# ML estimates for possibly hypothetical materials (not simulated directly)

According to ML-r²SCAN, Ta6AlSi6NiAu4 in P-62m has a Drude plasma energy ħΩ_p of 2.4 eV. At the ML-r²SCAN level, Ti2CrB6 in P6/mmm shows a r2SCAN plasma frequency of 3.6 eV. According to ML-r²SCAN, Zn5Zr2Al4 in P2/m, #10 has a Drude plasma energy ħΩ_p of 3.4 eV. At the ML model of the bands' velocities (r2SCAN, with PBEsol's spin-orbit correction) level, LiCPd in P4/nmm, #129 shows a r2SCAN plasma frequency of 5.1 eV. At the ML-r²SCAN level, NbZn7Ag3GeMoRh in P-6m2, #187 shows a Drude plasma energy ħΩ_p of 3.7 eV. According to ML-r²SCAN, Pt4NdGe12 in C222, #21 has a Drude plasma energy ħΩ_p of 3.2 eV. According to ML-r²SCAN, AgNi2Mg3La3 in P-62m, #189 has a Drude plasma energy ħΩ_p of 3.1 eV. According to ML-r²SCAN, In8CuCa2 in P4/mmm, #123 has a Drude plasma energy ħΩ_p of 5.8 eV. At the ML-r²SCAN level, Ga3Ni14Y2 in R3m, #160 shows a Drude plasma energy ħΩ_p of 2.6 eV. At the ML-r²SCAN level, Ti2CuGa4 in R-3m shows a Drude plasma energy ħΩ_p of 3.4 eV. According to ML-r²SCAN, Au2Rh6La2CaBa17 in Imm2, #44 has a Drude plasma energy ħΩ_p of 1.4 eV. According to ML-r²SCAN, NiBSb2 in P2/m, #10 has a Drude plasma energy ħΩ_p of 4.9 eV. At the ML-r²SCAN level, Mg4Ti4In3NiHPd3 in P4mm shows a Drude plasma energy ħΩ_p of 2.7 eV. According to ML-r²SCAN, SnPd6Mg in P4/mmm, #123 has a Drude plasma energy ħΩ_p of 4.5 eV. According to ML-r2SCAN+rVV10, Ga2LaP3 in Pc, #7 has a Drude plasma energy ħΩ_p of 1.0 eV. At the ML-r²SCAN level, Ir2Mg2Ge in Immm, #71 shows a Drude plasma energy ħΩ_p of 5.5 eV. At the ML-r²SCAN level, Pd6Sr2Ge in C2/m, #12 shows a Drude plasma energy ħΩ_p of 3.6 eV. According to ML-r²SCAN, Zr9Ga4O3 in P63/mmc has a Drude plasma energy ħΩ_p of 2.0 eV. At the ML-r2SCAN+rVV10 level, Ta2V3As2Ru4 in P3 shows a Drude plasma energy ħΩ_p of 2.1 eV. According to ML-r²SCAN, Ni2ThY in P4/mmm, #123 has a Drude plasma energy ħΩ_p of 5.4 eV. According to ML-r2SCAN+rVV10, Au12Ag8Sr3Ba9 in Cmcm, #63 has a Drude plasma energy ħΩ_p of 2.4 eV. At the ML-r²SCAN level, DyMg3ScZn4Ga5 in P-6m2 shows a Drude plasma energy ħΩ_p of 4.2 eV. At the ML-r²SCAN level, Ca3Zn4Al2 in C2/m shows a Drude plasma energy ħΩ_p of 4.3 eV. At the ML-r²SCAN level, FeZn2Al2Mg8 in Immm, #71 shows a Drude plasma energy ħΩ_p of 3.7 eV.